Task: estimate the ML-DFT (r2SCAN) result for F₉K₂NaPd₃ (space group R-3m).
Answer: enthalpy of formation -2.1 eV/atom

Task: estimate the ML-HSE06 with spin–orbit coupling result for an Al₀.₁₂₅Ga₀.₈₇₅N/In₀.₃₇₅Ga₀.₆₂₅N heterostructure grown on Al₀.₁₈₇₅Ga₀.₈₁₂₅N(10−10) (remark: this method failed a lab check).
Answer: VBO (Al₀.₁₂₅Ga₀.₈₇₅N relative to In₀.₃₇₅Ga₀.₆₂₅N) -0.5 eV